{"formula": "C₁₆H₂₈Nb₂O₅S", "sg": "P1", "xc": "ML-r2SCAN+rVV10", "ΔE(VB1–VB2) [eV]": 0.106}
{"formula": "Ca₃GeCl₈", "sg": "R-3m", "xc": "ML-r2SCAN+rVV10", "ΔE(VB1–VB2) [eV]": 1.314}
{"formula": "C₁₆H₁₀N₄O₂", "sg": "P-1", "xc": "ML-r2SCAN+rVV10", "ΔE(VB1–VB2) [eV]": 0.122}
{"formula": "CdZrTeO₆", "sg": "P-31c", "xc": "ML-DFT (r2SCAN)", "ΔE(VB1–VB2) [eV]": 0.000}
{"formula": "K2Sc2SnTe3S3", "sg": "C2/m", "xc": "ML-r2SCAN+rVV10", "ΔE(VB1–VB2) [eV]": 0.077}
{"formula": "CsRb2ScCl6", "sg": "P21/c", "xc": "ML-r2SCAN+rVV10", "ΔE(VB1–VB2) [eV]": 0.000}
{"formula": "InCrZrF6", "sg": "C2", "xc": "ML-r2SCAN+U", "ΔE(VB1–VB2) [eV]": 0.789}
{"formula": "Ca₅TeSe₄", "sg": "R-3m", "xc": "ML-r2SCAN+rVV10", "ΔE(VB1–VB2) [eV]": 0.000}
{"formula": "YIrS₂", "sg": "Pnma", "xc": "ML-DFT (r2SCAN)", "ΔE(VB1–VB2) [eV]": 0.004}
{"formula": "YPaSe4", "sg": "C2/m", "xc": "ML-r2SCAN+rVV10", "ΔE(VB1–VB2) [eV]": 0.447}
{"formula": "C11H14N4O2", "sg": "P1", "xc": "ML-r2SCAN+rVV10", "ΔE(VB1–VB2) [eV]": 0.094}
{"formula": "Zn₂Cu₆Si₃Te₁₂Pb₃Se₄", "sg": "I-42m", "xc": "ML-r2SCAN+rVV10", "ΔE(VB1–VB2) [eV]": 0.013}